{"compound": "Mg2HfO4", "space_group": "C2/m, monoclinic", "method": "ML-r²SCAN", "electron effective mass [electron masses]": 0.53}
{"compound": "PbScS3", "space_group": "R-3", "method": "ML-r2SCAN+rVV10", "remark": "without LO-TO splitting", "highest zone-center phonon [cm⁻¹]": 338}
{"compound": "Mg3MoN4", "space_group": "P-62m, hexagonal", "method": "ML-r²SCAN", "static dielectric constant": 15.7}
{"compound": "perovskite CdTiO3", "space_group": "Pnma, orthorhombic", "method": "ML-G0W0 with spin-orbit coupling", "predicted band gap [eV]": 3.66}
{"compound": "BeSnBi2", "space_group": "I-42d, tetragonal", "method": "ML-HSE06", "predicted band gap [eV]": 0.09}
{"compound": "Ce3HoSe", "space_group": "I41/amd, tetragonal", "method": "ML-r²SCAN", "phonon-limited resistivity at 300 K [μΩ cm]": 75}
{"compound": "YNbO4", "space_group": "C2/c, monoclinic", "system": "Sn substituting for Y", "method": "ML-r2SCAN with HSE06 band edges", "remark": "further charges may be stable", "transition level above valence band (0/-1) [eV]": 3.34}
{"compound": "Ti4PtIn (100)", "space_group": "C2/m, monoclinic", "method": "ML-RPBE", "adsorption energy of OH by RPBE [eV]": -2.06}
{"compound": "C10H8O6Zr", "space_group": "C2/c", "method": "ML-r2SCAN+rVV10", "electron effective mass [electron masses]": 4.8}
{"compound": "K2PO3F", "space_group": "C2/c, monoclinic", "system": "K vacancy defect", "method": "ML-r2SCAN with HSE06 band edges", "remark": "further charges may be stable", "transition level above valence band (0/-1) [eV]": 1.79}
{"compound": "K2CuAsSe4", "space_group": "I-4", "system": "(102) surface", "method": "ML-r²SCAN", "ionization energy [eV]": 4.48}
{"compound": "Mg3Ga4Si3N10", "space_group": "Pmn21, orthorhombic", "system": "temperature: 300", "method": "ML-r2SCAN+rVV10", "mean lattice thermal conductivity with one isotope of each element at 300 K by the Boltzmann equation in r2SCAN [W/(m K)]": 61}
{"compound": "ScV2Mo2", "space_group": "R-3m", "method": "ML-r²SCAN", "plasma frequency [eV]": 3.53}
{"compound": "Ni5Ga3 deposited on 3C-SiC (110)", "method": "ML-r2SCAN with HSE06 band edges", "remark": "this method failed a lab check", "electron barrier [eV]": 0.67}
{"compound": "Ag3SbSe2S2", "space_group": "C2, monoclinic", "system": "Pm substituting for Ag", "method": "ML-HSE06", "remark": "further charges may be stable; 4f levels left out", "transition level above valence band (+1/0) [eV]": 0.86}
{"compound": "CoAl (110) bonded to SrF2 (110)", "method": "ML-r2SCAN+rVV10 with HSE06 band edges", "electron barrier [eV]": 3.42}